Surrogate-model predictions

[estimated DFT-r2SCAN] tetragonal stannous oxide (No. 129), Mo hopping between interstitial positions, +3 charge state: migration barrier = 1.21 eV
[estimated DFT-HSE06] wurtzite ZnO (P63mc), C on O's site next to S on O's site (remark: shallow levels aren't counted): (4+/2+) thermodynamic transition level below the conduction band edge = 2.18 eV
[ML-predicted DFT-r2SCAN] gallium(III) arsenide (GaAs), S–vacancy pair moving on the As sublattice, neutral: migration barrier = 2.58 eV
[ML-predicted DFT-HSE06] tetragonal zirconium dioxide (No. 137), Fe–vacancy pair moving on the Zr sublattice, -3 charge state: migration barrier = 3.23 eV
[ML-estimated DFT-HSE06] silicon (Si), Sn hopping between interstitial positions, -1 charge state: migration barrier = 0.86 eV
[estimated DFT-HSE06] hafnia (HfO₂) (No. 29), Se–vacancy complex (SeO–VO) (remark: shallow levels aren't counted): (0/2-) thermodynamic transition level above the valence band edge = 5.3 eV
[ML-DFT-HSE06] HZO (HfZrO₄) (No. 7), B–Ti complex (BZr–TiZr), ordered alloy phase: association energy (positive if bound) for B_Zr⁰ + Ti_Zr⁰ → (B_Zr-Ti_Zr)⁰ = 0.3 eV
[surrogate DFT-HSE06] MgO (Fm-3m), C migration by the interstitial mechanism, rock-salt, charge -2: migration barrier = 2.34 eV
[surrogate DFT-HSE06] HfSiO4 (I41/amd), P on Hf's site next to Sn on Si's site: association energy (positive if bound) for P_Hf⁺ + Sn_Si⁺ → (P_Hf-Sn_Si)²⁺ = 0.46 eV
[estimated DFT-HSE06] beta-Si3N4 (P63/m), Be on Si's site next to Mg on Si's site: association energy (positive if bound) for Be_Si²⁻ + Mg_Si²⁻ → (Be_Si-Mg_Si)⁴⁻ = -2.15 eV
[ML-predicted DFT-HSE06] alpha-quartz SiO2 (P3221), Ca on Si's site next to P on Si's site: association energy (positive if bound) for Ca_Si²⁻ + P_Si⁻ → (Ca_Si-P_Si)³⁻ = -0.26 eV
[ML-DFT-HSE06] diamond-cubic Ge (Fd-3m), B on Ge's site next to interstitial Ni: association energy (positive if bound) for EF at midgap = 0.18 eV
[ML-predicted DFT-r2SCAN] zinc-blende ZnS (No. 216), Y hopping between interstitial positions, +1 charge state: migration barrier = 1.09 eV
[ML-DFT-HSE06] C-type yttria, Ge–Zn complex (GeY–ZnY): association energy (positive if bound) for neutral defects = 3.88 eV
[estimated DFT-HSE06] β-gallium(III) oxide, Sb–Li complex (Sb_Ga–Liᵢ) (remark: shallow levels aren't counted): (3+/+) thermodynamic transition level above the valence band edge = 2.97 eV
[estimated DFT-HSE06] gallium(III) nitride (GaN), In–Ni complex (In_Ga–Niᵢ) (remark: shallow levels aren't counted): (2+/+) thermodynamic transition level above the valence band edge = 0.81 eV
[ML-estimated DFT-HSE06] theta-aluminum oxide (No. 12), Ga–Ti complex (GaAl–TiAl): association energy (positive if bound) for Ga_Al⁰ + Ti_Al⁻ → (Ga_Al-Ti_Al)⁻ = 0.09 eV
[ML-predicted DFT-HSE06] carbon (C) (No. 227), Si–Mn complex (Si_C–Mnᵢ) (remark: shallow levels aren't counted): acceptor ionization energy (0/-) = 4.76 eV
[estimated DFT-HSE06] wurtzite AlN (P63mc), B on Al's site next to Mn on Al's site: association energy (positive if bound) for neutral defects = 0.26 eV
[estimated DFT-HSE06] ZrSiO4 (I41/amd), Re migration by the interstitial mechanism, zircon-type, charge +2: migration barrier = 1.22 eV
[ML-estimated DFT-HSE06] CuAu-type InGaAs₂, Ag–Sr complex (AgIn–SrGa), ordered alloy phase: association energy (positive if bound) for Ag_In⁰ + Sr_Ga⁰ → (Ag_In-Sr_Ga)⁰ = 0.38 eV
[ML-DFT-r2SCAN] 3C-silicon carbide (No. 216), Ta hopping between interstitial positions, +2 charge state: migration barrier = 1.84 eV
[ML-predicted DFT-HSE06] bixbyite indium(III) oxide (No. 206), Cu–N complex (CuIn–NO): association energy (positive if bound) for Cu_In⁰ + N_O³⁺ → (Cu_In-N_O)³⁺ = 3.45 eV
[ML-DFT-HSE06] zinc telluride (ZnTe), Ca–Cl complex (Ca_Zn–Clᵢ): association energy (positive if bound) for Ca_Zn⁰ + Clᵢ⁺ → (Ca_Zn-Clᵢ)⁺ = 0.33 eV